Machine-learning estimates for possibly hypothetical materials (not first-principles results)

With ML-r²SCAN, we obtain for largely disordered Zr3Cr on amorphous ZrO2 with 4.5 O/nm² between them (remark: a learned potential made the glass; this method failed a lab check) an effective metal work function of 3.6 eV.

Calculations on LiTlS₂ [I4̄2d, No. 122] with ML-r²SCAN yield a rigidity modulus of 15 GPa.

With ML-r2SCAN+D3, we obtain for As₂₄Se₅₉S₁₇ glass (remark: a learned potential made the glass) an E_form of 0.0 eV/atom.

Calculations on selenium on the antimony site in ZnSb₂Se₄ [I4̄, No. 82] with ML-HSE (remark: further charges may be stable) yield a transition level ε(0/+1) measured from the VBM of 0.5 eV.

Calculations on BaCuBSe₃ [C2/m, No. 12] with ML-HSE yield an estimated Eg of 1.7 eV.

Calculations on Nb₃VO₁₀ [Cm, No. 8] with ML-HSE yield an ε∞ of 4.7.

Calculations on a neutral magnesium-site vacancy in MgTiPt₂ [Fm3̄m, No. 225] (Mg-rich) with ML-r²SCAN yield an E_f of 1.9 eV.

Calculations on the PY₂Sb₂₀Zn₁₂O₂₄Se₁₀(001) surface [Pmm2, No. 25] with an ML model of the study of adsorption in HSE06 (starting from r2SCAN's structures) yield an E_ads of CH₃ (HSE06) of 0.7 eV.

With ML-r2SCAN+U and HSE06, we obtain for Cr₁₀O₁₁ [P1̄, No. 2] a low-frequency dielectric constant of 13.

With ML-DD-RSH-CAM, we obtain for hafnium-site niobium in HfSnO₄ [Cmmm, No. 65] (remark: further charges may be stable) a transition level ε(0/+1) measured from the VBM of 4.0 eV.

With ML-r2SCAN+rVV10, we obtain for Al₀.₄₃Hf₀.₃₃Bi₀.₂₄O₀.₇₁₅N₀.₆₃₄ glass (remark: a learned potential made the glass) a ρ of 7.2 g cm⁻³.

With ML-r²SCAN, we obtain for a Sc₅Si₃/4H-SiC(0001̄) Schottky junction an interfacial energy of 1.6 J m-2.

With ML-r2SCAN+rVV10, we obtain for amorphous Ag61As14Se25 (remark: a learned potential made the glass) an E_form of 0.0 eV/atom.

With ML-r2SCAN+rVV10, we obtain for Fm-3m KBr(100) on P42/mcm AgTaF6(102) (remark: this method failed a lab check) a separation work of 0.5 J m-2.

With an ML model of a learned potential, we obtain for amorphous Sb92Sc8 oxynitride with 12% N a ρ of 4.9 g cm⁻³.

Calculations on a neutral carbon-site vacancy in Ti₃V₃OsC₃ [P4̄3m, No. 215] (C-rich) with ML-r²SCAN yield an E_f of 2.2 eV.

Calculations on 55.4Al₂O₃–34.7SiO₂–9.9Ta₂O₅ glass (mol%) with an ML model of a learned potential yield a ρ of 3.5 g cm⁻³.

Calculations on rubidium-site barium in Rb₄ThMo₄O₁₆ [C2/c, No. 15] with ML-r2SCAN with HSE06 band edges (remark: further charges may be stable) yield a transition level ε(0/+1) measured from the VBM of 4.1 eV.

Calculations on Sc5CaSn6 [Immm] with ML-r2SCAN+rVV10 yield an estimated Eg of 0.0 eV.

Calculations on PtAl2 on Ge(111) with ML-r²SCAN yield an interfacial energy of 0.8 J m-2.

With ML-r²SCAN, we obtain for Y4Co17B3 [P6/mmm] a heat of formation of -0.2 eV/atom.

Calculations on the P4/nmm bismuth oxybromide (001)/Pmc2₁ AlGaN₂(110) [wurtzite (10-10)] heterojunction with ML-r2SCAN+rVV10 with HSE06 band edges yield a valence-band edge of the film above that of the substrate of -1.5 eV.

With ML-r2SCAN+rVV10 with HSE06 band edges, we obtain for the Pnma calcium manganite (001)/I4̄2d copper indium sulfide (110) heterojunction a valence-band edge of the film above that of the substrate of -1.7 eV.

Calculations on 50SiO₂–43.6SrO–6.4Al₂O₃ glass (mol%) with ML-r2SCAN+rVV10 (remark: a learned potential made the glass) yield an E_form of -3.2 eV/atom.